ML-estimated lattice constant c of rhombohedral KDyTe2 [R-3m, #166] at 300 K: 28.73 Å